ML estimates for possibly hypothetical materials (not first-principles results)

With ML-r2SCAN+rVV10, we obtain for amorphous Se53Ga36Al11 oxide (remark: a learned potential made the glass) a mass density (ρ) of 4.17 g cm⁻³. With ML-r2SCAN, we obtain for NbN15Y24 [P3m1] a predicted bandgap of 0.00 eV. With ML-r2SCAN, we obtain for a (210) slab of LaAl4Ga2Si4Ir4 [Pnma] a work function Φ of 4.16 eV. Calculations on CsYMo2O8 [P-3m1] with ML-r2SCAN yield an effective mass of electrons of 1.63 m_0. With ML-r2SCAN+rVV10, we obtain for a (110) slab of cubic ruthenium diselenide a specific surface energy of 1.69 J/m^2. With ML-r2SCAN+rVV10, we obtain for Tl2VTe4 [P-3m1] (remark: without LO-TO splitting) a highest phonon wavenumber at q = 0 (without LO–TO splitting) of 224 cm^-1. With ML-r2SCAN+rVV10 with HSE06 band edges, we obtain for monolayer WSi2N4 on NbS2 (remark: this method failed a lab check) a Schottky barrier to the conduction band of 2.39 eV. Calculations on KNaCdVAs3 [Pnma] with ML-r2SCAN yield a bulk modulus B of 30.9 GPa. With ML-r2SCAN+rVV10, we obtain for the ScN(001) (rock salt type)/Pb(001) interface (remark: this method failed a lab check) a work of separation W_sep of 0.64 J/m^2. With ML-HSE06, we obtain for Rb2AgNpCl6 [I4/m] a predicted bandgap of 3.50 eV. With ML-r2SCAN with HSE06's shift, we obtain for amorphous Hf93Pr7 oxynitride with 19% N (remark: a learned potential made the glass; this method failed a lab check) a predicted Tauc band gap of 3.96 eV. Calculations on a (110) slab of Cs2MgF4 [P4_122] with ML-r2SCAN+rVV10 yield an ionization potential of 6.30 eV. Calculations on a (102) slab of HgN2 [P4_32_12] with ML-r2SCAN yield an ionization potential of 5.07 eV. Calculations on a Mg-on-Al substitution (Mg_Al) in InAlP2 [P-4m2] with ML-r2SCAN with HSE06 band edges (remark: further charges may be stable) yield a transition level ε(0/-1) measured from the VBM of 0.05 eV. Calculations on ML WS2 supported on ZrSiTe with ML-r2SCAN+rVV10 with HSE06 band edges (remark: this method failed a lab check) yield a Schottky barrier to the conduction band of 1.14 eV. With ML-r2SCAN, we obtain for amorphous Co0.41Fe0.36Ta0.23 (remark: a learned potential made the glass) an E_form of 0.07 eV atom⁻¹. With ML-r2SCAN+rVV10, we obtain for Rb2TiTe2S [P-1] a shear modulus G of 6.3 GPa. Calculations on ML ZrS3 supported on Ag(110) with ML-r2SCAN+rVV10 with HSE06 band edges (remark: this method failed a lab check) yield a Schottky barrier to the conduction band of 0.05 eV. With ML-r2SCAN+rVV10, we obtain for GaMgSe2 [I4mm] a predicted bandgap of 0.00 eV. With ML-r2SCAN+rVV10, we obtain for amorphous SiBHfOxNy (Si:B:Hf = 66:21:13, O:N = 42:58) (remark: a learned potential made the glass) a modulus of elasticity of 149 GPa. With ML-r2SCAN+rVV10, we obtain for two-layer Nb3Cl8 (remark: this method failed a lab check) an ideal work of separation of 0.232 J/m^2. With ML-r2SCAN+rVV10, we obtain for ML MoSi2N4 supported on Sb(0001) an ideal work of separation (unrelaxed) of 0.24 J/m^2. With ML-r2SCAN+rVV10, we obtain for NaInS2(10-11) with a PtTe2(0001) overlayer (remark: this method failed a lab check) a work of separation W_sep of 0.26 J/m^2. Calculations on amorphous H-Si-B (34 at.% Si and 27 at.% B, balance H, 2.100 g/cm3) with ML-r2SCAN+rVV10 (remark: a learned potential made the glass) yield a modulus of elasticity of 102 GPa. With ML-HSE06, we obtain for Cd15Ag2Te12PtS6 [P2_1/m] a predicted bandgap of 0.33 eV. With ML-r2SCAN with HSE06 band edges, we obtain for interstitial Li in Sr2Sn [Pnma] (remark: further charges may be stable) a transition level ε(+1/0) measured from the VBM of 0.57 eV. With ML-r2SCAN+rVV10, we obtain for amorphous Si0.93Hf0.07O2 (remark: a learned potential made the glass) a mass density (ρ) of 2.59 g cm⁻³. Calculations on Co3NiAlSi3 [Pmmm] with ML-r2SCAN yield a plasma energy of 4.35 eV. With ML-r2SCAN+rVV10 with HSE06 band edges, we obtain for the Y2Ti2O7(110)/Ba3In2O6(001) heterointerface a VBO (Y2Ti2O7 − Ba3In2O6) of -0.89 eV. With ML-r2SCAN, we obtain for BaMn3O6 [C2] a bulk modulus B of 105 GPa. With ML-r2SCAN+rVV10, we obtain for ML phosphorene supported on Pt(111) an ideal work of separation (unrelaxed) of 2.96 J/m^2. With ML-r2SCAN+rVV10, we obtain for ML ZrNCl supported on In(001) an ideal work of separation (unrelaxed) of 0.29 J/m^2.